Surrogate-model predictions for materials that may not exist:

Calculations on gold in aluminum at 650 K with ML-DFT-r2SCAN yield a Gibbs energy of GB segregation of -0.4 eV.
Calculations on iodine in ruthenium at 500 K with ML-DFT-r2SCAN yield a Gibbs energy of GB segregation of -1.5 eV.